Estimated by a model fitted to DFT

- tetragonal Sn(100)/cubic RbCaF3(110) interface: ML-estimated r2SCAN+rVV10 (remark: this method failed a lab check: work of separation) ideal work of separation 0.46 J/m2
- hexagonal BaAg5(10-10)/trigonal SrMg2N2(10-11) interface: ML-estimated r2SCAN+rVV10 (remark: this method failed a lab check: work of separation) ideal work of separation 1.2 J/m2
- K(110) on VN(110) (rock salt structure): ML-estimated r2SCAN+rVV10 (remark: this method has passed no lab check, and failed one on pairs that react) ideal work of separation 1.12 J/m2
- cubic TbHg(110)/orthorhombic ThS2(100) interface: ML-estimated r2SCAN+rVV10 (remark: this method failed a lab check: work of separation) ideal work of separation 1.65 J/m2
- orthorhombic LaRh(010)/hexagonal Zr3Al3C5(0001) interface: ML-estimated r2SCAN+rVV10 ideal work of separation 2.1 J/m2
- cubic PdGa(100)/cubic NdCd(110) interface: ML-estimated r2SCAN+rVV10 ideal work of separation 2.31 J/m2
- interface between Cu(001) and PtSi(210) (MnP structure): ML-estimated r2SCAN+rVV10 (remark: this method has passed no lab check, and failed one on pairs that react) ideal work of separation 2.65 J/m2
- tetragonal Hf3Ge2(111)/tetragonal K2MgH4(001) interface: ML-estimated r2SCAN+rVV10 (remark: this method failed a lab check: work of separation) ideal work of separation 0.71 J/m2
- orthorhombic Te2SO7(010)/cubic Na3OCl(100) interface: ML-estimated r2SCAN+rVV10 ideal work of separation 0.58 J/m2
- Fm-3m La(100) on Pnma Sr3SiO(010): ML-estimated r2SCAN+rVV10 (remark: this method failed a lab check: work of separation) ideal work of separation 1.2 J/m2
- orthorhombic Cu3Sn(100)/hexagonal Tc(10-10) interface: ML-estimated r2SCAN+rVV10 ideal work of separation 3.51 J/m2
- orthorhombic CaAg(010)/orthorhombic Ni3B(010) interface: ML-estimated r2SCAN+rVV10 ideal work of separation 2.63 J/m2
- rhombohedral NiS(02-21)/cubic Rb2PtCl6(110) interface: ML-estimated r2SCAN+rVV10 (remark: this method failed a lab check: work of separation) ideal work of separation 0.34 J/m2
- hexagonal Nb3Se4(10-10)/tetragonal TiGa3(112) interface: ML-estimated r2SCAN+rVV10 ideal work of separation 1.57 J/m2
- orthorhombic Sr2SnS4(010)/orthorhombic BaMgF4(010) interface: ML-estimated r2SCAN+rVV10 ideal work of separation 0.6 J/m2
- Fd-3m LaPt2(110) on P63/mmc V2AlC(0001): ML-estimated r2SCAN+rVV10 ideal work of separation 3.8 J/m2